Output of a DFT surrogate for materials that may not exist (not calculations)

Ca5Ir2Sn (space group I4/mcm) was studied in ML-DFT (r2SCAN), where its shear modulus equals 22.5 GPa.

ordered SrPd2Sn0.5Si1.5 (space group P-4m2, tetragonal) was studied in ML-DFT (r2SCAN), where its shear modulus equals 35.9 GPa.

Mg12Zn5Ti2O21 (space group P42/mmc, tetragonal) was studied in ML-DFT (r2SCAN), where its shear modulus equals 99 GPa.

Within ML-DFT (r2SCAN), ScHfZr6 (space group R3m, rhombohedral) is found to have a shear modulus of 46.0 GPa.

Within ML-DFT (r2SCAN), KAg23Se8F8 (space group P1) is found to have a shear modulus of 9.3 GPa.

Within ML-DFT (r2SCAN), LaMoErO6 (space group P21, monoclinic) is found to have a shear modulus of 54 GPa.

BeV2O6 (space group P3, trigonal) was studied in ML-r²SCAN+U, where its shear modulus equals 26.1 GPa.

Within ML-DFT (r2SCAN), Ce5Y3N8 (space group R-3m, rhombohedral) is found to have a shear modulus of 92 GPa.

ordered ZnBe4Se3.5S1.5 (space group P2, monoclinic) was studied in ML-r²SCAN+rVV10, where its shear modulus equals 53 GPa.

Within ML-r²SCAN+rVV10, Sr2AgBiS4 (space group P2/m, monoclinic) is found to have a shear modulus of 27.8 GPa.

Within ML-r²SCAN+rVV10, GeS (space group P3m1, trigonal) is found to have a shear modulus of 18.5 GPa.

Within ML-r²SCAN+U, SnV2O7 (space group P63mc) is found to have a shear modulus of 27.3 GPa.